Compound, Functional, Remark, Electron barrier [eV]
RhSn2/CdS(0001) interface, ML-r2SCAN with HSE06 band edges, this method failed a lab check, 0.2
Zr3In on SiGe(110), ML-r2SCAN with HSE06 band edges, this method failed a lab check, 0.5
Hf2Pd/BAs(001) interface, ML-r2SCAN with HSE06 band edges, this method failed a lab check, 1.0
Fe3Si/H-terminated diamond(111) interface, ML-r2SCAN with HSE06 band edges, this method failed a lab check, 4.9
VH2/c-BN(110) interface, ML-r2SCAN with HSE06 band edges, this method failed a lab check, 3.0
NbCrN/β-Ga2O3(100) interface, ML-r2SCAN with HSE06 band edges, this method failed a lab check, 0.3
"RhTe/Si(110) interface, with interfacial Mg", ML-r2SCAN with HSE06 band edges, this method failed a lab check, 0.5
ScNi/GaN(10-10) interface, ML-r2SCAN with HSE06 band edges, this method failed a lab check, 0.7
PdZn/ZnO(0001) interface, ML-r2SCAN with HSE06 band edges, this method failed a lab check, 0.1
Cu2Sb/BAs(001) interface, ML-r2SCAN with HSE06 band edges, this method failed a lab check, 1.3
LaRh3 on InGaAs2(001), ML-r2SCAN with HSE06 band edges, this method failed a lab check, -0.3
Hf2Cu/In2AsP(110) interface, ML-r2SCAN with HSE06 band edges, this method failed a lab check, -0.1
MgIr2 on ZnO(0001), ML-r2SCAN with HSE06 band edges, this method failed a lab check, -0.5
Zr2Si/Cd2SeTe(001) interface, ML-r2SCAN with HSE06 band edges, this method failed a lab check, 0.0
YRh/CdTe(110) interface, ML-r2SCAN with HSE06 band edges, this method failed a lab check, -0.1
Ti2N/AlGaN2(000-1) interface, ML-r2SCAN with HSE06 band edges, this method failed a lab check, 1.7